# Machine-learning estimates (not simulated directly)

* hexagonal Mo₂Ni₂Al₃ [P6/mmm, no. 191]: ML-DFT (r2SCAN) states at Fermi level with spin-orbit coupling 0.553 per eV per atom